1. LaY2Ag3O6 (R-3m): ML-hybrid DFT (HSE06) high-frequency relative permittivity 4.12
2. Tm3ScO6 (Ia-3): ML-hybrid DFT (HSE06) high-frequency relative permittivity 3.66
3. Ca2SeS (P4/nmm): ML-HSE06, on the structure from r2SCAN+rVV10 high-frequency dielectric constant (HSE06) 4.80
4. Zn4AsBrN4 (I-4): ML-DFT (r2SCAN) high-frequency relative permittivity 5.75
5. Pd(PF6)2 (P-1): ML-r2SCAN and r2SCAN+rVV10 high-frequency relative permittivity 2.22
6. Ba3Te2S (P-3m1): ML-r2SCAN and r2SCAN+rVV10 high-frequency relative permittivity 5.11
7. KMn3Cr2O8(OH)6 (R-3m): ML-hybrid DFT (HSE06) high-frequency relative permittivity 3.92
8. PbAs2Te4 (P2_1/m): ML-HSE06+D3 high-frequency relative permittivity 24.5
9. B2Ti2O7 (Cmc2_1): ML-DFT (r2SCAN) high-frequency relative permittivity 4.69
10. CaZnO2 (P3_121): ML-DFT (r2SCAN) optical dielectric constant calculated with r2SCAN 3.59
11. Y8Sc7GaO24 (P-1): ML-HSE06, on the structure from r2SCAN+rVV10 high-frequency dielectric constant (HSE06) 4.06
12. Ba4BiO7 (P21): ML-hybrid DFT (HSE06) high-frequency relative permittivity 3.92
13. Lu17Al6TcO36 (P1): ML-r2SCANh high-frequency relative permittivity 3.75
14. GdAsO4 (gadolinium orthoarsenate) (I4_1/amd): ML-hybrid DFT (HSE06) high-frequency relative permittivity 3.26
15. InPS4 (Pmn21): ML-r2SCAN and r2SCAN+rVV10 high-frequency relative permittivity 5.33
16. Y7HfW7SiO32 (P1): ML-r2SCAN+U and HSE06 high-frequency relative permittivity 4.55